ML-DFT-r2SCAN predicts that the VRh$_{3}$/F-terminated diamond(111) contact has an interfacial energy per unit area (γ$_{int}$) of -3.1 J m-2.
ML-DFT-r2SCAN gives a dilute Cu solute in platinum (Pt) an impurity solution energy relative to its pure element of -0.4 eV.
ML-r2SCAN with HSE06 band edges gives ScH2 on Ga2AsSb(001) (remark: this method failed a lab check) an n-type Schottky barrier height of 0.0 eV.
ML-DFT-r2SCAN predicts that the α-FeSi$_{2}$/AlGaSb$_{2}$(001) contact has an interfacial energy per unit area (γ$_{int}$) of 1.7 J m-2.
ML-r2SCAN+U predicts that Ra2YNpO6 (C2/m) has a formation enthalpy of -3.5 eV atom⁻¹.
ML-DFT-r2SCAN predicts that Na in Au at 700 K has a Gibbs energy of GB segregation of -0.2 eV.
ML-r2SCAN with HSE06 band edges gives S on Hg's site in HgCdS2 (Pna21) (remark: further charges may be stable) a (+1/0) thermodynamic transition level above the valence band edge of 0.6 eV.
ML-r2SCAN+D3 predicts that amorphous Ga19As13Se43S25 (remark: a learned potential made the glass) has a formation energy per atom (ΔE$_{f}$) of -0.3 eV atom⁻¹.
ML-DFT-PBEsol predicts that a neutral O vacancy in RhEu24O47 (P1) (O-rich) has a formation energy of 0.1 eV.
ML-r2SCAN+rVV10 gives TiOHI (Pbam) a formation enthalpy of -1.7 eV atom⁻¹.
ML-DFT-r2SCAN predicts that the zirconium diboride/c-BN(001) contact has an interfacial energy per unit area (γ$_{int}$) of 4.1 J m-2.
ML-r2SCAN with HSE06 band edges gives the gadolinium hexaboride/aluminum nitride (0001) contact (remark: this method failed a lab check; 4f levels left out) an n-type Schottky barrier height of 1.8 eV.
ML-r2SCAN+rVV10 predicts that Cs$_{4}$I$_{3}$Br (Cmmm) has a m$_{e}$* of 0.4 mₑ.
ML-DFT-r2SCAN gives Sc$_{3}$V$_{2}$Si$_{3}$Ge$_{5}$Au$_{2}$ (P3m1) a mean linear CTE at 300 K of 11 ppm/K.
ML-DFT-r2SCAN predicts that CeLiKTe$_{3}$ (P2$_{1}$/m) has a m$_{e}$* of 39 mₑ.
ML-DFT-r2SCAN predicts that Ca$_{2}$SrB$_{2}$O$_{12}$Li$_{12}$ (P$\bar{1}$) has a hole effective mass of 6 mₑ.
ML-r2SCAN with HSE06's shift predicts that amorphous Se97Y3 oxide (remark: a learned potential made the glass; this method failed a lab check) has an estimated Tauc band gap of 4.3 eV.
ML-r2SCAN+rVV10 with HSE06 band edges gives palmierite-type strontium orthovanadate (01$\bar{1}$2) on top of cubic TiPtSn(110) a VBO (film − the substrate) of -4.0 eV.
ML-DFT-r2SCAN predicts that AgTiS2 (R-3m) has a shear modulus G of 22 GPa.
ML-DFT-r2SCAN gives PuAl$_{2}$N$_{3}$ (Cmc2$_{1}$) a hole effective mass of 5 mₑ.
ML-DFT-HSE06 gives amorphous Si$_{25.2}$Al$_{7.5}$Sr$_{2.8}$O$_{64.5}$ (remark: a learned potential made the glass) an estimated E$_{g}$ (with band tails) of 5.7 eV.
ML-r2SCAN+rVV10 with HSE06 band edges predicts that a bcc radium(111) contact to monoclinic yttrium disilicate (110) (remark: this method failed a lab check) has an n-type Schottky barrier height of 1.1 eV.
ML-DFT-r2SCAN predicts that Tc$_{2}$PdO$_{8}$ (P$\bar{4}$) has an estimated band gap of 1.5 eV.
ML-DFT-r2SCAN predicts that the (100) surface plane of GaCo$_{2}$Hf$_{2}$ (P4/mbm) has a workfunction of 3.9 eV.